Estimates, from a fitted model

# ML-estimated Debye characteristic temperature [K]; ML-estimated volume per atom [Å³]; ML-estimated microhardness [GPa]
Ti6Ni7Al16: 547, 14.25, 8
MgGe: 347, 20.3, 3.5
Ca2In3Pt: 236, 24.0, 2.9
HfIr2Ge2: 233, 16.01, 7.4
FeSe0.86S0.14 (P4/nmm): 212, 18.99, 2.0
Ir2PbSi2: 222, 16.99, 7.3
CaBe2Si2: 586, 15.49, 7.0
Sr2Fe3As2O2: 287, 16.65, 5.2
Nb0.91Zr0.09 (Im-3m): 254, 18.48, 1.7
Co4CaP12: 618, 14.14, 13
CrS1.85Te0.15 (Pa-3, cubic): 381, 17.57, 5.4
Gd6STe10: 204, 28.8, 2.0
AgF0.06Cl0.94 (Fm-3m, cubic): 153, 21.3, 0.13
Mn0.27C0.73: 606, 9.64, 12
NiCuS2: 303, 16.15, 2.0
B4Ru4Tm: 461, 11.53, 14